ML-HSE06+SOC gives the Si1−xGex (x = 0.03125)/Si1−xGex (x = 0.6875) interface, strained to Ga (001) (remark: this method failed a lab check) a valence-band edge of Si0.96875Ge0.03125 above that of Si0.3125Ge0.6875 of -0.33 eV.
ML-HSE06+SOC gives the InxGa1−xP (x = 0.375)/InxAl1−xP (x = 0.875) interface, strained to In0.0625Ga0.9375As (001) (remark: this method failed a lab check) a valence-band edge of In0.375Ga0.625P above that of In0.875Al0.125P of 0.00 eV.
ML-HSE06+SOC predicts that the In0.375Ga0.625As0.75P0.25/InxAl1−xAs (x = 0.75) interface, strained to In0.8125Ga0.1875P (001) (remark: this method failed a lab check) has a valence-band edge of In0.375Ga0.625As0.75P0.25 above that of In0.75Al0.25As of -0.07 eV.
ML-HSE06+SOC gives In0.125Al0.125Ga0.75As0.4375Sb0.5625/In0.9375Al0.0625As on InP(001) (remark: this method failed a lab check) a valence-band edge of In0.125Al0.125Ga0.75As0.4375Sb0.5625 above that of In0.9375Al0.0625As of 0.36 eV.
ML-HSE06+SOC gives the GaSb/In0.9375Al0.0625As0.4375P0.5625 interface, strained to InP (001) (remark: this method failed a lab check) a valence-band edge of GaSb above that of In0.9375Al0.0625As0.4375P0.5625 of 1.05 eV.
ML-HSE06+SOC gives the Si1−xGex (x = 0.375)/Si1−xGex (x = 0.1875) interface, strained to InP (001) (remark: this method failed a lab check) a valence-band edge of Si0.625Ge0.375 above that of Si0.8125Ge0.1875 of 0.10 eV.
ML-HSE06+SOC gives the GaSb/In0.25Ga0.75P0.125Sb0.875 interface, strained to GaSb (001) (remark: this method failed a lab check) a valence-band edge of GaSb above that of In0.25Ga0.75P0.125Sb0.875 of 0.04 eV.
ML-HSE06+SOC gives the InxGa1−xAs (x = 0.4375)/AlxGa1−xAs (x = 0.8125) interface, strained to GaAs (001) (remark: this method failed a lab check) a valence-band edge of In0.4375Ga0.5625As above that of Al0.8125Ga0.1875As of 0.62 eV.
ML-HSE06+SOC predicts that the Ge/ZnS1−xTex (x = 0.4375) interface, strained to GaAs (001) (remark: this method failed a lab check) has a valence-band edge of Ge above that of ZnS0.5625Te0.4375 of 1.07 eV.
ML-HSE06+SOC gives the InxAl1−xSb (x = 0.25)/Al0.5Ga0.5As0.25Sb0.75 interface, strained to GaSb (110) (remark: this method failed a lab check) a valence-band edge of In0.25Al0.75Sb above that of Al0.5Ga0.5As0.25Sb0.75 of 0.09 eV.
ML-HSE06+SOC predicts that the Al0.6875Ga0.3125P0.625Sb0.375/InxGa1−xP (x = 0.75) interface, strained to GaAs (110) (remark: this method failed a lab check) has a valence-band edge of Al0.6875Ga0.3125P0.625Sb0.375 above that of In0.75Ga0.25P of 0.36 eV.
ML-HSE06+SOC gives the InxAl1−xAs (x = 0.6875)/InxAl1−xAs (x = 0.5) interface, strained to GaSb (110) (remark: this method failed a lab check) a valence-band edge of In0.6875Al0.3125As above that of In0.5Al0.5As of 0.05 eV.